Estimated by a model fitted to DFT

{"formula": "diamond-cubic Ge", "sg": "Fd-3m", "case": "O on Ge's site next to interstitial O", "xc": "ML-estimated HSE06", "pair binding energy (neutral defects, isolated defects minus complex) [eV]": 1.2}
{"formula": "TiO2", "sg": "P42/mnm", "case": "Fe migration by the vacancy mechanism, rutile, on Ti's site, paired with a vacancy of Ti, charge -4", "xc": "estimated HSE06", "migration barrier [eV]": 1.71}
{"formula": "β-Si3N4", "case": "C–Mg complex (C_i–Mg_Si)", "xc": "estimated HSE06", "pair binding energy (Fermi level in the middle of the gap, isolated defects minus complex) [eV]": 1.23}
{"formula": "zircon (ZrSiO4)", "case": "Sn–Al complex (Sn_Si–Al_Zr)", "xc": "ML-predicted HSE06", "remark": "shallow levels aren't counted", "(0/-) charge transition level above the VBM [eV]": 0.87}
{"formula": "zinc-blende CdTe", "sg": "F-43m", "case": "P on Te's site next to interstitial Fe", "xc": "ML-predicted HSE06", "pair binding energy (Fermi level at the valence band maximum, isolated defects minus complex) [eV]": 0.79}
{"formula": "4H-SiC", "sg": "P63mc", "case": "Ag on C's site next to Ga on C's site", "xc": "ML-predicted HSE06", "remark": "shallow levels aren't counted", "(2-/3-) charge transition level above the VBM [eV]": 2.81}
{"formula": "c-In2O3", "case": "H–Nb complex (H_i–Nb_In)", "xc": "ML-predicted HSE06", "pair binding energy (neutral defects, isolated defects minus complex) [eV]": -0.47}
{"formula": "HfO2", "sg": "Pca21", "case": "P migration by the vacancy mechanism, polar orthorhombic, on O's site, paired with a vacancy of O, charge -1", "xc": "ML-r2SCAN", "migration barrier [eV]": 2.92}
{"formula": "diamond cubic Si", "sg": "Fd-3m", "case": "K–Co complex (K_i–Co_i)", "xc": "ML-HSE06", "pair binding energy (Fermi level at the valence band maximum, isolated defects minus complex) [eV]": -0.21}
{"formula": "θ-Al2O3", "sg": "C2/m", "case": "Zn–La complex (Zn_Al–La_Al)", "xc": "ML-HSE06", "pair binding energy (La_Al[+] + Zn_Al[+] ⇌ (La_Al–Zn_Al)[2+], isolated defects minus complex) [eV]": 0.33}
{"formula": "zinc-blende InP", "sg": "F-43m", "case": "Y on In's site next to a vacancy of In", "xc": "ML-estimated HSE06", "pair binding energy (Y_In[0] + V_In[2-] ⇌ (Y_In–V_In)[2-], isolated defects minus complex) [eV]": 0.18}
{"formula": "ZnO", "sg": "P63mc", "case": "He migration by the interstitial mechanism, wurtzite, charge +2", "xc": "surrogate r2SCAN", "migration barrier [eV]": 1.06}
{"formula": "GaN", "sg": "P63mc", "case": "Ni migration by the interstitial mechanism, wurtzite, charge +3", "xc": "estimated r2SCAN", "migration barrier [eV]": 1.46}
{"formula": "wurtzite AlN", "case": "K–Fe complex (K_i–Fe_Al)", "xc": "ML-estimated HSE06", "pair binding energy (Fe_Al[-] + K_i[+] + e⁻ ⇌ (Fe_Al–K_i)[-], isolated defects minus complex) [eV]": 1.09}
{"formula": "ZrO2", "sg": "P42/nmc", "case": "As migration by the interstitial mechanism, tetragonal, charge +3", "xc": "estimated r2SCAN", "migration barrier [eV]": 1.93}
{"formula": "rutile GeO2", "case": "C–Be complex (C_i–Be_i)", "xc": "surrogate HSE06", "remark": "shallow levels aren't counted", "(2+/+) charge transition level above the VBM [eV]": 3.35}
{"formula": "cubic diamond (C)", "case": "Bi–B complex (Bi_C–B_C)", "xc": "ML-estimated HSE06", "remark": "shallow levels aren't counted", "(+/0) charge transition level below the CBM [eV]": 4.41}
{"formula": "sphalerite ZnTe", "case": "Te–F complex (Te_i–F_i)", "xc": "ML-predicted HSE06", "pair binding energy (F_i[0] + Te_i[+] ⇌ (F_i–Te_i)[+], isolated defects minus complex) [eV]": 0.91}
{"formula": "rock-salt MgO", "case": "V_Mg-mediated Y_Mg diffusion, singly negative", "xc": "ML-estimated r2SCAN", "migration barrier [eV]": 2.81}
{"formula": "wurtzite BeO", "case": "V_Be-mediated Sc_Be diffusion, singly negative", "xc": "estimated r2SCAN", "migration barrier [eV]": 2.29}
{"formula": "cuprite (Cu2O)", "case": "N–In complex (N_O–In_Cu)", "xc": "ML-estimated HSE06", "pair binding energy (In_Cu[+] + N_O[-] ⇌ (In_Cu–N_O)[0], isolated defects minus complex) [eV]": 0.9}
{"formula": "rock-salt TaC", "case": "V_C-mediated Ni_C diffusion", "xc": "ML-estimated r2SCAN", "migration barrier [eV]": 4.12}
{"formula": "cubic Sc2O3", "sg": "Ia-3", "case": "N–Y complex (N_i–Y_Sc)", "xc": "surrogate HSE06", "remark": "shallow levels aren't counted", "(2-/3-) charge transition level above the VBM [eV]": 4.41}
{"formula": "2H-MoS2", "sg": "P63/mmc", "case": "C on Mo's site next to O on S's site", "xc": "ML-HSE06", "remark": "shallow levels aren't counted", "(0/-) charge transition level above the VBM [eV]": 0.46}